Predictions of a model fitted to DFT (not first-principles results).

Task: estimate the ML-DD-RSH-CAM with spin-orbit coupling result for ZnMoN₂ (space group P3m1).
Answer: estimated Eg 0.71 eV

Task: estimate the ML-HSE06 result for BeSnAsP (space group Cc).
Answer: estimated Eg 1.39 eV

Task: estimate the ML-HSE06 result for Na₆Sr₆Bi₃As₅O₃₀ (space group Cc).
Answer: estimated Eg 3.39 eV

Q: What does ML-HSE06 give for Sr₄Re₆O₁₉ (space group I23)?
A: The estimated Eg is 0.00 eV.

Task: estimate the ML-HSE06 result for Ba₃P₂Sb₄ (space group C2/m).
Answer: estimated Eg 0.00 eV

Q: What does an ML model of an optimally tuned hybrid give for CsRbTeCl2F4 (space group P-1)?
A: The estimated Eg is 7.13 eV.

Task: estimate the ML-HSE06 result for Rb₂Re₃S₆ (space group C2/c).
Answer: estimated Eg 2.22 eV

Q: What does ML-HSE06 give for Nb₄InBiS₈ (space group I4̄2m)?
A: The estimated Eg is 0.07 eV.

Q: What does ML-HSE06 give for La(SeO4)Cl (space group C2/m)?
A: The estimated Eg is 4.98 eV.

Task: estimate the ML-HSEsol result for Mg₈Sn₈BiSb₁₅ (space group C2).
Answer: estimated Eg 0.85 eV

Task: estimate the ML-GW (G₀W₀@r2SCAN) result for YAuSnSe₃ (space group Pnma).
Answer: estimated Eg 1.18 eV

Q: What does ML-HSE06 give for SrNRuO₆ (space group P6̄m2)?
A: The estimated Eg is 2.07 eV.

Q: What does ML-HSE06 give for SrLaAuTe2S (space group P1)?
A: The estimated Eg is 1.54 eV.

Task: estimate the ML-HSE06 result for Nd5CuBi3 (space group P63/mcm) (remark: 4f levels left out).
Answer: estimated Eg 0.00 eV

Q: What does ML-G0W0 with spin-orbit coupling give for K2Sr2HfSe5 (space group C2/m)?
A: The estimated Eg is 2.58 eV.

Q: What does ML-HSE06 give for Al₄Co₂Cu₃Ni₅Sb₆ (space group P4/mbm)?
A: The estimated Eg is 0.00 eV.

Q: What does ML-HSE06+D3 give for CeHI2 (space group P63/mmc)?
A: The estimated Eg is 3.59 eV.

Q: What does ML-GW (G₀W₀@r2SCAN) give for Mg3Hg2Te5 (space group I-4m2)?
A: The estimated Eg is 1.71 eV.

Q: What does ML-HSE06 give for Sr₅As₂OS (space group I4/mcm)?
A: The estimated Eg is 1.78 eV.

Task: estimate the ML-HSE06 result for ThZrO₄ (space group P2₁2₁2₁).
Answer: estimated Eg 5.88 eV

Task: estimate the ML-HSE06 result for Na₂MgUS₄ (space group P2/m).
Answer: estimated Eg 2.30 eV

Q: What does ML-HSE06 give for CsK₂Mn₃(P₂O₇)₂Cl (space group C2/c)?
A: The estimated Eg is 5.17 eV.

Task: estimate the ML-HSEsol result for CdB₂Se₄ (space group I4̄).
Answer: estimated Eg 3.20 eV

Task: estimate the ML-HSE06 result for C₁₀F₆N₂O₄S₂ (space group P2₁/c).
Answer: estimated Eg 2.86 eV